MnNi7 (I4/mmm)
functional: ML-r²SCAN
mean phonon frequency: 214 cm-1

B3C2 (I-43d)
functional: ML-HSE
density: 2.73 g/cm³

Ba2Sr2AlSnIr4 (P3m1)
functional: ML-r²SCAN
sunlight absorbed by an opaque piece: 52.1 %

Nd4Lu2O9 (Pmma)
functional: ML-r2SCAN with spin–orbit coupling
remark: 4f levels left out
r2SCAN gap with the coupling: 3.68 eV

Ba16Sc7Zn7FeSn (P4/mmm)
functional: ML-r²SCAN
elastic constant (C13): 14 GPa

Pd4Te3 (I-43d)
functional: ML-r²SCAN
vibrational free energy (200 K): -17.4 meV/atom

Ti2ZnIn3 (P63/mmc)
functional: ML-r²SCAN
volume: 19.3 Å³ per atom

CaPtGe3 (I4mm)
functional: ML-r²SCAN
interband ε2 (1 eV): 37.0

AlGaH18C6 (R-3)
functional: ML-r2SCAN+rVV10 shifted to the HSE06 gap
estimated onset above band gap: 0.131 eV

CaLaAgO3 (Pnma)
functional: ML-r²SCAN
hole density of states mass: 5.9 m_e

ScMn9Si4Ni2 (P4/mmm)
functional: ML-r²SCAN
reflectance (633 nm): 53.5 %

Mg2CaGaO4 (P-3m1)
functional: ML-r²SCAN
electron mass (in the ab plane): 0.45 m_e